# A fitted model's guesses for possibly hypothetical materials (not simulated directly)

ML-r2SCAN+rVV10 gives In$_{0.76}$Sr$_{0.24}$ glass (remark: a learned potential made the glass) a dens. of 5.56 g/cm³.
ML-r²SCAN gives a neutral Hf vacancy in HfZr6AlNiPt [P4/mmm] (Hf-rich) an energy of formation of 2.34 eV.
ML-r2SCAN+D3 predicts that Si$_{0.2}$As$_{0.28}$S$_{0.52}$ glass (remark: a learned potential made the glass) has a formation energy per atom (ΔE$_{f}$) of -0.35 eV atom⁻¹.
ML-r2SCAN+rVV10 predicts that amorphous Zn61In16Ga12Si11 oxide (remark: a learned potential made the glass) has a dens. of 5.36 g/cm³.
ML-r²SCAN predicts that amorphous SiO$_{2}$/HfO$_{2}$ with a mixed-oxide dipole layer (75% Tl, 25% Y) (remark: a learned potential made the glass; this method failed a lab check; the HfO2 is largely crystalline) has a ΔV$_{T}$ of -1.024 V.
ML-r²SCAN gives SrCaSi2F12 [R-3] a m$_{h}$ of 20.8 mₑ.
ML-r²SCAN gives PrZnMn$_{4}$ [F$\bar{4}$3m, No. 216] an E$_{form}$ of 0.03 eV atom⁻¹.
ML-r2SCAN+rVV10 gives C$_{16}$H$_{32}$Br$_{6}$MgO$_{14}$ [P$\bar{1}$, No. 2] a CBM effective mass of 8.2 mₑ.
ML-r²SCAN gives amorphous SiO2/HfO2 with an oxide layer of 75% La and 25% Ba (remark: a learned potential made the glass; this method failed a lab check; the HfO2 is largely crystalline) a ΔV$_{T}$ of -0.889 V.
ML-r2SCAN+rVV10 gives MgHg2S3 [Cc] (at 300 K) a phonon thermal conductivity of the isotopically pure crystal of 0.54 W/m-K.
ML-r²SCAN gives NaLaSi(CN$_{2}$)$_{4}$ [P2$_{1}$2$_{1}$2, No. 18] (remark: without LO-TO splitting) an ω$_{max}$(Γ) of 2363 cm⁻¹.
ML-r²SCAN predicts that ScV$_{3}$Sn$_{2}$C$_{2}$ [P3m1, No. 156] has a Drude plasma energy ħΩ_p of 3.62 eV.